Values estimated by a neural network (not calculations)

C₁₀H₁₁Br₃N₄NiO [No. 2] by ML-r2SCAN meta-GGA => estimated Eg 1.9 eV